Surrogate-model predictions

| Compound | Case | Theory | Result |
|---|---|---|---|
| hafnon (hafnium orthosilicate) | Be–N defect pair (Be(Si)–N(O)) | ML-HSE | Eb (positive if bound) for p-type limit, EF = Ev 3.67 eV |
| 2H-molybdenum(IV) sulfide | Li–P defect pair (Li(Mo)–P(Mo)) | ML-estimated HSE | Eb (positive if bound) for (Li(Mo)–P(Mo))²⁻ formed from Li(Mo)⁻ + P(Mo)⁻ 0.52 eV |